amorphous Ag–Te–Se (13 at.% Ag, 48 at.% Te and 39 at.% Se)
functional: ML-r2SCAN+rVV10
remark: a learned potential made the glass
formation energy: 0.08 eV/atom

(110)-oriented MnAlP surface (Pnma, No. 62)
functional: ML-r2SCAN
work function: 4.30 eV

Ti3Al (0001)/MgF2 (110) interface
functional: ML-r2SCAN+rVV10 with HSE06 band edges
remark: this method failed a lab check
electron barrier: 2.31 eV

film of MoN on InP (001)
functional: ML-r2SCAN with HSE06 band edges
remark: this method failed a lab check
electron barrier: 0.30 eV

monolayer ZrSe2 on Y(0001)
functional: ML-r2SCAN+rVV10 with HSE06 band edges
remark: this method failed a lab check
electron barrier: 0.27 eV

Li(110) on CaZrO3(001) (orthorhombic perovskite structure)
functional: ML-r2SCAN+rVV10 with HSE06 band edges
electron barrier: 0.73 eV

Mn2CrTe6 (P-31m, No. 162), neutral V_Te defect, at the Te-rich extreme
functional: ML-r2SCAN+rVV10
formation energy: 1.39 eV

amorphous Hf2Nb2O9/GaN stack
functional: ML-r2SCAN with hybrid band edges
remark: a learned potential made the glass; this method failed a lab check
electron barrier: 1.07 eV

amorphous SiO2/HfO2 gate stack with 75% B–25% Sm oxide dipole layer
functional: ML-r2SCAN
remark: a learned potential made the glass; this method failed a lab check; the HfO2 is largely crystalline
threshold shift: -0.273 V

BaMgO2 (P3121, No. 152)
functional: ML-r2SCAN
mean linear thermal expansion at 300 K: 9.3 ppm/K

Re(0001) on Sr-ended SrZrO3(101) (orthorhombic perovskite structure)
functional: ML-r2SCAN+rVV10 with HSE06 band edges
electron barrier: 1.68 eV

Y10Si3Se3 (P-62m)
functional: ML-r2SCAN
bulk modulus: 73 GPa

Ga2Si (C2, No. 5)
functional: ML-r2SCAN
plasma frequency: 6.02 eV

Be26PdS27 (F-43m)
functional: ML-r2SCAN
formation energy: -1.18 eV per atom

ordered Rb0.25Li1.75MgGeSe4 (P-4n2, No. 118)
functional: ML-r2SCAN+rVV10
hole mass: 2.00 m_e

TiSn7O16 (Immm, No. 71), In_Sn defect
functional: ML-DD-RSH-CAM
remark: further charges may be stable
transition level above valence band (+1/0): 0.89 eV

amorphous Al0.9Lu0.1O1.05/4H-SiC stack
functional: ML-r2SCAN with hybrid band edges
remark: a learned potential made the glass; this method failed a lab check
electron barrier: 0.74 eV

(100)-oriented Pd4Au3Bi2 surface (C2/m, No. 12)
functional: ML-r2SCAN
surface energy: 0.78 J/m²

Ba3Li3La2BiSb4 (P21/c)
functional: ML-HSE06
predicted band gap: 0.81 eV

LaMnAl (P-62m, No. 189)
functional: ML-r2SCAN
shear modulus: 34.6 GPa

CaY2Ni8Sn5Ir (P-62m), (11-21) surface
functional: ML-r2SCAN
surface energy: 1.32 J/m²

LiTaO3 (11-20) on a ScAlO3 (001) substrate
functional: ML-r2SCAN+rVV10 with HSE06 band edges
valence offset (film less substrate): -0.51 eV

FeTi3Nb2O12 (Pmna, No. 53)
functional: ML-HSE06
electronic permittivity: 5.48

amorphous hafnium silicon zirconium magnesium oxide (Si/(Hf+Si+Zr+Mg) = 0.26, Zr/(Hf+Si+Zr+Mg) = 0.17, Mg/(Hf+Si+Zr+Mg) = 0.12)
functional: ML-r2SCAN+rVV10
remark: a learned potential made the glass
Young's modulus: 120 GPa

Zn5Mn4O9 (Cmc21, No. 36)
functional: ML-r2SCAN
formation energy: -1.76 eV per atom

interface of LaAl0.5Sc0.5O3 with Sr0.5Ca0.5SnO3 on a (001) SrTiO3 substrate
functional: an ML model of a dielectric-dependent hybrid + SOC
remark: this method failed a lab check
electron barrier from the first layer into the second: -2.22 eV

Ba2CrVS6 (R-3m, No. 166)
functional: ML-HSE06
predicted band gap: 0.29 eV

Cr3C2 (Cmcm, No. 63)
functional: ML-r2SCAN
predicted band gap: 0.00 eV

MgSb2PF15 (Pnma, No. 62)
functional: ML-r2SCAN and r2SCAN+rVV10
static dielectric constant: 5.29

(100)-oriented CdPbGe surface (P213, No. 198)
functional: ML-RPBE
adsorption energy of OH by RPBE: 0.14 eV

Cs3AsPd7Se8S (Amm2, No. 38)
functional: ML-r2SCAN+rVV10
formation energy: -0.66 eV per atom

amorphous tantalum zirconium silicon oxide (Zr/(Ta+Zr+Si) = 0.16, Si/(Ta+Zr+Si) = 0.03)
functional: ML-r2SCAN with HSE06's shift
remark: a learned potential made the glass; this method failed a lab check
predicted Tauc gap: 4.71 eV